Machine-learning estimates, not calculations

[surrogate HSE06] alpha-aluminum(III) oxide, silver incorporated on the aluminum sublattice paired with chlorine incorporated on the oxygen sublattice: association energy ((Ag_Al-Cl_O)^0 formed from Ag_Al^- + Cl_O^+, positive = bound) = 1.39 eV